Machine-learning estimates, not calculations

compound & symmetry & case & theory & remark & result \\
\hline
HfO$_2$ & Pca2$_1$ & interstitial carbon adjacent to a phosphorus-for-hafnium substitution & estimated HSE06 & shallow levels aren't counted & E$_c$ − ε(−3/−5) 0.55 eV \\
ZnO & - & interstitial lithium adjacent to interstitial lithium & surrogate HSE06 & - & pair binding energy for (Li$_\text{i}$-Li$_\text{i}$)$^{+2}$ formed from Li$_\text{i}^{+1}$ + Li$_\text{i}^{+1}$ (positive means attraction) -0.32 eV \\
β-Ga$_2$O$_3$ & - & tungsten-for-gallium substitution adjacent to a silicon-for-oxygen substitution & ML-estimated HSE06 & - & pair binding energy for (Si$_\text{O}$-W$_\text{Ga}$)$^{+1}$ formed from Si$_\text{O}^{0}$ + W$_\text{Ga}^{+1}$ (positive means attraction) 1.27 eV \\
tetragonal SrTiO$_3$ & - & lithium-for-strontium substitution adjacent to a cadmium-for-titanium substitution & ML-estimated HSE06 & - & pair binding energy for Fermi level at the host's own trapped hole's level (positive means attraction) 0.61 eV \\
ZnSe & - & tantalum hopping between interstitial positions, net charge 0 & surrogate HSE06 & - & migration barrier 1.34 eV \\
AlN & - & interstitial iron adjacent to an yttrium-for-aluminum substitution & surrogate HSE06 & - & pair binding energy for (Y$_\text{Al}$-Fe$_\text{i}$)$^{+2}$ formed from Y$_\text{Al}^{0}$ + Fe$_\text{i}^{+2}$ (positive means attraction) 0.37 eV \\
α-Al$_2$O$_3$ & R$\bar{3}$c & tungsten-for-aluminum substitution adjacent to an arsenic-for-aluminum substitution & surrogate HSE06 & - & pair binding energy for (As$_\text{Al}$-W$_\text{Al}$)$^{0}$ formed from As$_\text{Al}^{0}$ + W$_\text{Al}^{0}$ (positive means attraction) 0.64 eV \\
2H-MoS$_2$ & - & tellurium-for-sulfur substitution adjacent to a fluorine-for-sulfur substitution & ML-predicted HSE06 & - & pair binding energy for (F$_\text{S}$-Te$_\text{S}$)$^{0}$ formed from F$_\text{S}^{0}$ + Te$_\text{S}^{0}$ (positive means attraction) 0.25 eV \\